Machine-learning estimates for materials that may not exist (not simulated directly)

stack of two SnAs₂S₆ monolayers | ML-r2SCAN+rVV10 (remark: this method failed a lab check) | separation work 0.250 J/m^2
bilayer BaCNTeCl(H2O) | ML-r2SCAN+rVV10 (remark: this method failed a lab check) | separation work 0.474 J/m^2
stack of two VAgP₂Se₆ monolayers | ML-r2SCAN+rVV10 (remark: this method failed a lab check) | separation work 0.263 J/m^2
stack of two MgFe₂Se₄ monolayers | ML-r2SCAN+rVV10 (remark: this method failed a lab check) | separation work 0.318 J/m^2
stack of two Sb₂S₂Se monolayers | ML-r2SCAN+rVV10 (remark: this method failed a lab check) | separation work 0.297 J/m^2
bilayer PbTeS4 | ML-r2SCAN+rVV10 (remark: this method failed a lab check) | separation work 0.289 J/m^2
stack of two LuOBr monolayers | ML-r2SCAN+rVV10 (remark: this method failed a lab check) | separation work 0.272 J/m^2
stack of two Nb₂PdSe₆ monolayers | ML-r2SCAN+rVV10 (remark: this method failed a lab check) | separation work 0.355 J/m^2
stack of two ThNI monolayers | ML-r2SCAN+rVV10 (remark: this method failed a lab check) | separation work 0.277 J/m^2
bilayer CdBi2S4 | ML-r2SCAN+rVV10 (remark: this method failed a lab check) | separation work 0.409 J/m^2
stack of two Hf₂SeTe₂ monolayers | ML-r2SCAN+rVV10 (remark: this method failed a lab check) | separation work 0.344 J/m^2
bilayer AgC2N2H2S2Br | ML-r2SCAN+rVV10 (remark: this method failed a lab check) | separation work 0.286 J/m^2
stack of two VS₂Cl₂ monolayers | ML-r2SCAN+rVV10 (remark: this method failed a lab check) | separation work 0.223 J/m^2
stack of two Nb₂S₆I monolayers | ML-r2SCAN+rVV10 (remark: this method failed a lab check) | separation work 0.274 J/m^2
stack of two LuNbS₄ monolayers | ML-r2SCAN+rVV10 (remark: this method failed a lab check) | separation work 0.282 J/m^2